Surrogate-model predictions

With ML-predicted r²SCAN+rVV10, we obtain for tetragonal LaOF(101)/cubic Mg2Sn(111) an interfacial work of separation of 0.9 J/m2. Calculations on cubic Sc3InN(110)/A15 Nb3Au(110) with ML-predicted r²SCAN+rVV10 yield an interfacial work of separation of 3.01 J/m2. Calculations on tetragonal Sr2Nb5O9(001)/hexagonal Zr3Al3C5(0001) with ML-predicted r²SCAN+rVV10 yield an interfacial work of separation of 1.73 J/m2. Calculations on Fm-3m Co(100) on P21212 Pd7Se4(010) with ML-predicted r²SCAN+rVV10 yield an interfacial work of separation of 2.83 J/m2. Calculations on fcc Rh(100)/cubic ZrMo2(111) with ML-predicted r²SCAN+rVV10 yield an interfacial work of separation of 6.04 J/m2. Calculations on P63/mmc Ta2AlC(0001) on Pm-3m LaB6(111) with ML-predicted r²SCAN+rVV10 yield an interfacial work of separation of 4.33 J/m2. With ML-predicted r²SCAN+rVV10, we obtain for La(111) on LaGaO3(010) (remark: this method failed a lab check: a work of adhesion's change between two substrates) an interfacial work of separation of 3.44 J/m2. With ML-predicted r²SCAN+rVV10, we obtain for cubic CdF2(111)/cubic BP(111)B an interfacial work of separation of 0.85 J/m2. With ML-predicted r²SCAN+rVV10, we obtain for L12 CuAu3(111)/TaN(10-10) (P-6m2) an interfacial work of separation of 1.24 J/m2. With ML-predicted r²SCAN+rVV10, we obtain for α-Ti3SiC2(0001)/trigonal CaMg2Sb2(0001) (remark: this method failed a lab check: work of separation) an interfacial work of separation of 2.21 J/m2. With ML-predicted r²SCAN+rVV10, we obtain for δ-ZnCl2(100)/orthorhombic Li2PdO2(001) an interfacial work of separation of 0.65 J/m2. Calculations on P-6m2 NbN(10-12) on Pbam PbZrO3(001) with ML-predicted r²SCAN+rVV10 (remark: this method failed a lab check: work of separation) yield an interfacial work of separation of 2.95 J/m2. Calculations on Cmcm ZrGe2(001) on C2/m TaSb2(20-1) with ML-predicted r²SCAN+rVV10 yield an interfacial work of separation of 1.67 J/m2. With ML-predicted r²SCAN+rVV10, we obtain for Fm-3m CaSe(100) on R-3m CsICl2(11-20) an interfacial work of separation of 0.27 J/m2. Calculations on tetragonal Hf2Ge(112)/trigonal HfTe2(0001) with ML-predicted r²SCAN+rVV10 yield an interfacial work of separation of 1.2 J/m2. Calculations on tetragonal V5Si3(100)/bcc Cr(100) with ML-predicted r²SCAN+rVV10 yield an interfacial work of separation of 3.99 J/m2. Calculations on bcc Mo(100)/cubic BaS(100) with ML-predicted r²SCAN+rVV10 (remark: this method failed a lab check: work of separation) yield an interfacial work of separation of 1.4 J/m2. With ML-predicted r²SCAN+rVV10, we obtain for tetragonal SrGa4(101)/TaN(10-10) (P-62m) an interfacial work of separation of 2.79 J/m2. Calculations on Al(111) on ZnO(10−10) with ML-predicted r²SCAN+rVV10 (remark: this method failed a lab check: a work of adhesion's change between two substrates) yield an interfacial work of separation of 1.6 J/m2. With ML-predicted r²SCAN+rVV10, we obtain for orthorhombic YGe(001)/tetragonal TiGa3(001) an interfacial work of separation of 2.09 J/m2. Calculations on γ-AgI(100)/tetragonal InGaSb2(001) [zincblende (100)] with ML-predicted r²SCAN+rVV10 yield an interfacial work of separation of 0.76 J/m2. Calculations on tetragonal Sn(101)/orthorhombic RuSb2(110) with ML-predicted r²SCAN+rVV10 (remark: this method failed a lab check: work of separation) yield an interfacial work of separation of 1.14 J/m2. With ML-predicted r²SCAN+rVV10, we obtain for P-3m1 Ta2C(01-11) on I4/mcm Mo5Ge3(110) an interfacial work of separation of 3.82 J/m2. With ML-predicted r²SCAN+rVV10, we obtain for hexagonal Hf2S(0001)/orthorhombic RuP2(001) (remark: this method failed a lab check: work of separation) an interfacial work of separation of 4.4 J/m2. With ML-predicted r²SCAN+rVV10, we obtain for CsCl-type PrCd(111)/cubic Ca3SnO(110) (remark: this method failed a lab check: work of separation) an interfacial work of separation of 1.39 J/m2. With ML-predicted r²SCAN+rVV10, we obtain for monoclinic HfTe3(001)/tetragonal TaMoN(001) an interfacial work of separation of 1.02 J/m2. With ML-predicted r²SCAN+rVV10, we obtain for tetragonal TiH2(101)/cubic Na2Se(111) (remark: this method failed a lab check: work of separation) an interfacial work of separation of 0.32 J/m2. With ML-predicted r²SCAN+rVV10, we obtain for Aem2 Ta3S2(010) on R-3m RbNdSe2(10-14) (remark: this method failed a lab check: work of separation) an interfacial work of separation of 0.39 J/m2. Calculations on 1T-PtTe2(0001)/hexagonal Ti2InN(0001) with ML-predicted r²SCAN+rVV10 yield an interfacial work of separation of 2.46 J/m2. With ML-predicted r²SCAN+rVV10, we obtain for tetragonal NbPd3(001)/rhombohedral RbLaO2(10-14) (remark: this method failed a lab check: work of separation) an interfacial work of separation of 1.8 J/m2. Calculations on Pd(111) on CdF2(111) (fluorite structure) with ML-predicted r²SCAN+rVV10 (remark: this method failed a lab check: a work of adhesion's change between two substrates) yield an interfacial work of separation of 0.89 J/m2. Calculations on P-3m1 HfTe2(0001) on Pm-3m VIr3(111) with ML-predicted r²SCAN+rVV10 yield an interfacial work of separation of 1.16 J/m2.